Learned estimates of DFT results for possibly hypothetical materials.

We ran ML-r²SCAN+rVV10 on Br1 F3 O3 S1 Si1 (#14) and found that its mean electron mass is 6.2 electron masses.
When CsRb2I2Br (I4/mmm) is calculated with ML-r²SCAN+rVV10, the mean electron mass is 0.37 electron masses.
When RbTlGa2Te3 (rubidium thallium gallium telluride) (#12) is calculated with ML-r²SCAN+rVV10, the mean electron mass is 0.35 electron masses.
When Rb3YBi2S6 (rubidium yttrium bismuth sulfide) (#12) is calculated with ML-r²SCAN+rVV10, the mean electron mass is 0.54 electron masses.
We ran ML-r²SCAN+rVV10 on C12H14O2S (#2) and found that its mean electron mass is 5.8 electron masses.
We ran ML-DFT (r2SCAN) on HfZr7O16 (hafnium zirconium oxide) (#119) and found that its mean electron mass is 1.29 electron masses.
We ran ML-r²SCAN+U on Ag2Cd3(HPO4)(PO4)2 (P-3m1) and found that its mean electron mass is 0.42 electron masses.
We ran ML-DFT (r2SCAN) on V2Mo2O11 (vanadium molybdenum oxide) (#146) and found that its mean electron mass is 2.07 electron masses.
We ran ML-DFT (r2SCAN) on Nb2O5 (I4/mmm) and found that its mean electron mass is 0.52 electron masses.
When HgO (mercury oxide) (#62) is calculated with ML-r²SCAN+rVV10, the mean electron mass is 0.61 electron masses.
When MgAs2 (magnesium arsenide) (#92) is calculated with ML-r²SCAN+rVV10, the mean electron mass is 0.54 electron masses.
We ran ML-r²SCAN+rVV10 on Cl6 Na2 O6 Ru1 (#147) and found that its mean electron mass is 10.9 electron masses.
We ran ML-r²SCAN+rVV10 on S5 Si2 Sr1 (#122) and found that its mean electron mass is 1.01 electron masses.
We ran ML-r²SCAN+rVV10 on LiTl2SnBr5 (lithium thallium tin bromide) (#36) and found that its mean electron mass is 0.58 electron masses.
When As2 I3 P1 Sr6 (#12) is calculated with ML-r²SCAN+rVV10, the mean electron mass is 0.45 electron masses.
We ran ML-r²SCAN+rVV10 on Ba2 Ga1 Se8 Tm1 Y2 (#2) and found that its mean electron mass is 0.54 electron masses.
When Ni3Mo7O20 (nickel molybdenum oxide) (#141) is calculated with ML-r²SCAN+U, the mean electron mass is 4.3 electron masses.
When Ba2CrTaO6 (barium chromium tantalum oxide) (#12) is calculated with ML-DFT (r2SCAN), the mean electron mass is 0.81 electron masses.
We ran ML-r²SCAN+U on B2 Ge1 O6 V1 (#148) and found that its mean electron mass is 1.29 electron masses.
We ran ML-r²SCAN+rVV10 on K2NpPu2S6 (C2/m) and found that its mean electron mass is 9.8 electron masses.
When F2 Ge1 O1 Pb1 (#12) is calculated with ML-r²SCAN+rVV10, the mean electron mass is 0.83 electron masses.
We ran ML-r²SCAN+rVV10 on Zn(H2AsO4)2·2H2O (#14) and found that its mean electron mass is 0.49 electron masses.
When La4Dy2Re3O15 (lanthanum dysprosium rhenium oxide) (#5) is calculated with ML-DFT (r2SCAN), the mean electron mass is 6.2 electron masses.
We ran ML-DFT (r2SCAN) on Li4 Mn1 S12 Sc2 Ti2 Zn1 (#12) and found that its mean electron mass is 0.98 electron masses.